# Properties predicted by machine learning for materials that may not exist

[ML-HSE06 + SOC] Ge–AlAs0.3125P0.6875 heterointerface, pseudomorphic on Ge(110) (remark: this method failed a lab check): valence band step from AlAs0.3125P0.6875 to Ge = 1.47 eV
[ML-HSE06 + SOC] Al0.875Ga0.125Sb–In0.5625Ga0.4375As0.125Sb0.875 heterointerface, pseudomorphic on InAs(001) (remark: this method failed a lab check): valence band step from In0.5625Ga0.4375As0.125Sb0.875 to Al0.875Ga0.125Sb = -0.47 eV